Surrogate-model predictions

V(110) on MgSiN2(100) (β-NaFeO2 structure) was studied in ML-predicted r2SCAN+rVV10 (remark: this method failed its lab check), where its work of separation equals 2.97 J/m².

the Pm-3n V3Sb (110)/Pbam Ru5Si3 (110) interface was studied in ML-predicted r2SCAN+rVV10, where its work of separation equals 5.93 J/m².